Values estimated by a neural network for real and hypothetical materials (not first-principles results)

| Crystal | Symmetry | Theory | Estimated band gap [eV] |
|---|---|---|---|
| Nb₆FeP₂ | No. 189 | ML-DFT (r2SCAN) | 0.00 |
| Sr₈Bi₄O₁₇ | No. 8 | ML-DFT (r2SCAN) | 1.18 |
| YMn2ScO6 | P31m | ML-r²SCANh | 1.81 |
| La₆Al₂Co₅Cu₃S₄ | No. 8 | ML-DFT (r2SCAN) | 0.00 |
| Cd₂GeO₃ | No. 176 | ML-DFT (r2SCAN) | 1.42 |
| Np₂Co₉B₁₀ | No. 127 | ML-DFT (PBEsol) | 0.00 |
| Ca₃SiO | No. 15 | ML-r²SCAN+rVV10 | 0.61 |
| CaPd₂As₂ | No. 139 | ML-DFT (PBEsol) | 0.00 |
| Co(VO)₂(NbO₄)₂ | No. 14 | ML-r²SCAN+U | 1.30 |
| Ca₅ZnPd₃PtAu | No. 44 | ML-DFT (r2SCAN) | 0.00 |
| Ti₃Hf₂NbN₆ | No. 12 | ML-DFT (r2SCAN) | 0.00 |
| Ca₆La₂Zr₃Ag₄Pd₉ | No. 156 | ML-DFT (r2SCAN) | 0.00 |
| NiFe₂CrO₆ | No. 146 | ML-DFT (r2SCAN) | 0.11 |
| Hf2Zr4Sn3BN13 | P21/c | ML-DFT (r2SCAN) | 1.38 |
| Rb₄Au₆Se₃S₂ | No. 190 | ML-r²SCAN+rVV10 | 1.86 |
| ScZr3N5 | P21/m | ML-DFT (r2SCAN) | 0.62 |
| Zn₆Ag₅Sn₅Pt₄ | No. 129 | ML-DFT (r2SCAN) | 0.00 |
| LaSrPt₄Sn₂ | No. 156 | ML-DFT (r2SCAN) | 0.00 |
| Mg₂NbIn₄ | No. 29 | ML-DFT (PBEsol) | 0.00 |
| TcAu₅ | No. 65 | ML-DFT (r2SCAN) | 0.00 |
| Mg4ZrPb2Br2N10 | P2/c | ML-r²SCAN+rVV10 | 1.32 |
| Li2TiF6 | P321 | ML-r²SCAN+rVV10 | 5.46 |
| Zr₂PbC MAX phase | - | ML-DFT (r2SCAN) | 0.00 |
| Ba₂Y₉In₄Fe₉ | No. 166 | ML-DFT (r2SCAN) | 0.00 |